ML-r2SCAN shifted to the HSE06 gap predicts that PuMnKO6 (P312, No. 149) has a double refraction for 589 nm light of 0.48. ML-r2SCAN+U gives Mo2As4O9 (Pbcn, No. 60) a double refraction for 589 nm light of 0.100. ML-r2SCAN shifted to the HSE06 gap gives Rb2Ca2MgF8 (Pnma) a double refraction for 589 nm light of 0.0036. ML-r2SCAN+rVV10 shifted to the HSE06 gap gives TlSbBr6 (C2/m, No. 12) a double refraction for 589 nm light of 0.199. ML-r2SCAN+U shifted to the HSE06 gap gives InMnAgF6 (P42nm, No. 102) a double refraction for 589 nm light of 0.0167. ML-r2SCAN+rVV10 shifted to the HSE06 gap gives In4Na5As2S5Cl3 (I41md, No. 109) a double refraction for 589 nm light of 0.167. ML-r2SCAN+rVV10 shifted to the HSE06 gap gives AcSeF (P-6m2, No. 187) a double refraction for 589 nm light of 0.093. ML-r2SCAN shifted to the HSE06 gap gives CsNO3 (Cmcm) a double refraction for 589 nm light of 0.177.